Machine-learning estimates, not calculations

- yttrium phosphate (110) deposited on SrCaGe(100): ML-estimated r2SCAN+rVV10 work of separation 0.66 J/m²